Surrogate-model predictions

Pd(110)/V3Si(110) stack / ML-predicted r²SCAN+rVV10 / work of separation (WoS) 5.92 J/m^2
fcc Co(111)/Ba2ZrS4(101) stack / ML-predicted r²SCAN+rVV10 (remark: this method failed a lab check: work of separation) / work of separation (WoS) 1.12 J/m^2
PtSb(10-10)/NbIr3(100) stack / ML-predicted r²SCAN+rVV10 / work of separation (WoS) 3.11 J/m^2
Cu3Sn(100)/InBO3(10-11) stack / ML-predicted r²SCAN+rVV10 (remark: this method failed a lab check: work of separation) / work of separation (WoS) 0.97 J/m^2
Pc Ag2ZnSiS4(010) on I41/a SrZnF4(101) / ML-predicted r²SCAN+rVV10 / work of separation (WoS) 0.57 J/m^2
Fm-3m NaBr(100) on Pa-3 PtP2(100) / ML-predicted r²SCAN+rVV10 / work of separation (WoS) 0.37 J/m^2
LaRh(111)/Ti3Al(10-10) stack / ML-predicted r²SCAN+rVV10 / work of separation (WoS) 3.03 J/m^2
MnPt(110)/K2S(110) stack / ML-predicted r²SCAN+rVV10 (remark: this method failed a lab check: work of separation) / work of separation (WoS) 0.98 J/m^2
TaGe2(0001)/MgTiO3(0001) stack / ML-predicted r²SCAN+rVV10 (remark: this method failed a lab check: work of separation) / work of separation (WoS) 1.3 J/m^2
Pd7Se4(110)/HgIn(10-14) stack / ML-predicted r²SCAN+rVV10 / work of separation (WoS) 1.98 J/m^2
TaNi3(001)/ZrSiS(001) stack / ML-predicted r²SCAN+rVV10 / work of separation (WoS) 1.98 J/m^2
In(101)/orthorhombic SrZrO3(010) stack / ML-predicted r²SCAN+rVV10 (remark: this method failed a lab check: work of separation) / work of separation (WoS) 0.71 J/m^2